Estimates for ideal, clean interfaces

CoGa<sub>3</sub>(111) on IrO<sub>2</sub>(100) by estimated r²SCAN+rVV10 → work of separation per unit area 2.81 J/m²
NdS(100) on CrB(010) by estimated r²SCAN+rVV10 → work of separation per unit area 2.81 J/m²
TiRe(100) on Rh(111) by estimated r²SCAN+rVV10 → work of separation per unit area 5.48 J/m²
MoSi<sub>2</sub>(001) on BiOCl(001) by estimated r²SCAN+rVV10 (remark: this method failed a lab check: work of separation) → work of separation per unit area 0.43 J/m²
WB<sub>2</sub>(0001) on TiB<sub>2</sub>(10-11) by estimated r²SCAN+rVV10 → work of separation per unit area 5.17 J/m²
PaIr<sub>3</sub>(100) on PtAl(110) by estimated r²SCAN+rVV10 → work of separation per unit area 3.98 J/m²
LaRh<sub>2</sub>(100) on MoP(0001) by estimated r²SCAN+rVV10 → work of separation per unit area 3.95 J/m²
V<sub>3</sub>B<sub>2</sub>(201) on AlAs(110) by estimated r²SCAN+rVV10 (remark: this method failed a lab check: work of separation) → work of separation per unit area 2.47 J/m²
MoP(10-11) on PdCu<sub>3</sub>(110) by estimated r²SCAN+rVV10 → work of separation per unit area 3.17 J/m²
FeB(110) on TaB<sub>2</sub>(10-11) by estimated r²SCAN+rVV10 → work of separation per unit area 3.6 J/m²
TiN(001) on SnO2(100) (rutile structure) by estimated r²SCAN+rVV10 (remark: this method failed a lab check: a work of adhesion's change between two substrates) → interface separation energy 1.76 J/m²
trigonal La<sub>2</sub>O<sub>3</sub>(0001) on InGaAs<sub>2</sub>(112) [zincblende (110)] by estimated r²SCAN+rVV10 → work of separation per unit area 0.86 J/m²